ML-DFT (r2SCAN) predicts that triclinic MnGe16MoTi6O48 (space group P-1) has a predicted band-gap energy of 0.72 eV.

ML-r2SCAN+U predicts that hexagonal BiV3O6 (space group P63/mcm) has a predicted band-gap energy of 0.51 eV.